Formula; Space group; Case; Theory; Remark; Result
amorphous Si–Na–O–N (29.2 at.% Si, 17.9 at.% Na, 23.8 at.% O and 29.1 at.% N); -; -; ML-r2SCAN with HSE06's shift; "a learned potential made the glass; this method failed a lab check"; n (λ = 633 nm) 1.736
hexagonal MgZrSi3O9; P-6c2; temp. 300 K; ML-r2SCAN; -; anharmonic linewidth/frequency (heat-capacity-weighted, %) 1.66
tetragonal SrAu2Zn4; P4_2/mnm; -; ML-r2SCAN; -; elastic modulus c13 66 GPa
orthorhombic Cu2SiSeS2; Imm2; -; ML-r2SCAN; -; hole effective mass along the c axis 1.16 m_e
triclinic SrTeS3; P1; -; ML-r2SCAN+rVV10 shifted to the HSE06 gap; -; 589 nm refractive index 2.93
tetragonal Pd2PtCu3; P4/mmm; -; ML-r2SCAN; -; magnetic moment per atom 0.000 μB/atom
hexagonal HoCuSi; P6_3mc; -; ML-r2SCAN; -; elastic modulus c12 72 GPa
tetragonal MgCd4F10; P-4m2; -; ML-r2SCAN; -; DOS effective mass m*_DOS (holes) 10.8 m_e
hexagonal Ho3MgBi5; P6_3/mcm; -; ML-r2SCAN; -; transverse sound velocity 1.21 km s⁻¹
TiP/InAlAs2 (001) interface; -; -; ML-r2SCAN with HSE06 band edges; this method failed a lab check; Schottky barrier to the valence band 0.79 eV
tetragonal YVO4 (yttrium vanadate); I4_1/amd; -; ML-r2SCAN; -; vibrational free energy at 200 K 62.7 meV per atom
AlSb/AlGaSb (93.75% Al) on a (110) AlAs0.125Sb0.875 substrate; -; -; ML-HSE06 with spin–orbit coupling; -; predicted energy gap of AlSb 1.40 eV
BaIn3Zn; P21/m; -; ML-r2SCAN; -; fraction of incident sunlight absorbed by an opaque specimen 35.5 %
orthorhombic Ca2Ni2Zn; Immm; -; ML-r2SCAN; -; Debye velocity 2.83 km s⁻¹
trigonal Cu3AmS3; P-31m; -; ML-r2SCAN; -; magnetization 0.515 T
tetragonal Zr3Mg; P4/mmm; -; ML-r2SCAN; -; reflectivity at the dip 52.7 %
rhombohedral GeSb2Te4 (0001) covered by TiSi2 (021) [Cmcm]; -; -; ML-r2SCAN+rVV10; -; interface dipole barrier 0.45 eV
tetragonal Ti6TaRe2; I4/mmm; -; ML-r2SCAN; -; longitudinal sound velocity 4.84 km s⁻¹
ScPt2In; Fm-3m; (110) surface; ML-r2SCAN; -; mean of the two principal surface stresses (tension positive) 2.60 N/m
monoclinic ZrCd2Se4; Cm; temp. 300 K; ML-r2SCAN; -; anharmonic linewidth/frequency (heat-capacity-weighted, %) 5.72
ZnInTiF6; C2/c; -; ML-r2SCAN+U shifted to the HSE06 gap; -; birefringence in the long-wavelength limit 0.0176
monoclinic PrNb3O9; P2_1/c; temp. 300 K; ML-r2SCAN; -; phonon thermal conductivity parallel to c 2.26 W/m-K
V24Co3Ge2Pd6Rh; P-3m1; -; ML-r2SCAN; -; DFT+SOC formation energy -0.21 eV/atom
Hf3Ni4Bi4; I-42m; -; ML-r2SCAN shifted to the HSE06 gap; -; no(589 nm) 5.12